Within ML-r2SCAN meta-GGA, the HfO2/Ag3Cr interface, with 7 O/nm² at the interface (remark: a learned potential made the glass) is found to have an unrelaxed W_ad of 3.07 J m⁻². Within ML-r2SCAN meta-GGA, NiRe on amorphous SiO2 (remark: a learned potential made the glass) is found to have an unrelaxed W_ad of 0.80 J m⁻².